Estimated by a model fitted to DFT

With estimated HSE06, we obtain for the (Se_{O} + Al_{Zn}) complex in monoclinic IGZO (P2/m) (ordered alloy structure) a pair binding energy for (Al_{Zn}-Se_{O})^{3+} formed from Al_{Zn}^{+} + Se_{O}^{2+} (positive means attraction) of -0.92 eV.

Calculations on the (Nb_{Al} + C_{O}) complex in α-aluminum oxide with ML-predicted HSE06 yield a pair binding energy for neutral defects (positive means attraction) of 4 eV.